Surrogate-model predictions for materials that may not exist (not first-principles results)

interface between HfNi₂Si₂ and GaN(0001) by ML-r2SCAN with HSE06 band edges (remark: this method failed a lab check) -> barrier height ΦBn 0.26 eV
TiSi on N-terminated diamond(001) by ML-r2SCAN with HSE06 band edges (remark: this method failed a lab check) -> barrier height ΦBn 3.35 eV
interface between ErH₂ and Ga₂AsP(001) by ML-r2SCAN with HSE06 band edges (remark: this method failed a lab check; 4f levels left out) -> barrier height ΦBn 0.73 eV
NbO on AlAs(110) by ML-r2SCAN with HSE06 band edges (remark: this method failed a lab check) -> barrier height ΦBn 1.04 eV
interface between Au₂Ga and SiGe(001) by ML-r2SCAN with HSE06 band edges (remark: this method failed a lab check) -> barrier height ΦBn 0.84 eV
VNi3 on AlGaN2(000-1) by ML-r2SCAN with HSE06 band edges (remark: this method failed a lab check) -> barrier height ΦBn 2.01 eV
ZrGa2 on BeTe(001) by ML-r2SCAN with HSE06 band edges (remark: this method failed a lab check) -> barrier height ΦBn 1.66 eV
NbC on Si(111), with segregated Sb by ML-r2SCAN with HSE06 band edges (remark: this method failed a lab check) -> barrier height ΦBn 0.23 eV